Estimates, from a fitted model

Columns: ML-estimated energy gap [eV]; ML-estimated characteristic Debye temperature [kelvin]; ML-estimated maximum zone-centre phonon frequency [meV]; ML-estimated compression modulus [GPa]
Cr2FeNb2PtSe11: 0.42 224 38.5 52
Bi2Cu4I3: 1.17 139 22.1 26.8
Ag4.18Ba6S16Sn2.82: 2.17 229 44.4 45.9
Cl0.5F0.5OV: 1.82 343 87.6 48.7
Sm2MnCoS6: 0.86 297 44.7 72
F4Se: 5.94 184 93.8 10.8
Li2CdSn3S8: 2.00 267 46.2 54
O39SbY25: 5.29 492 78.7 147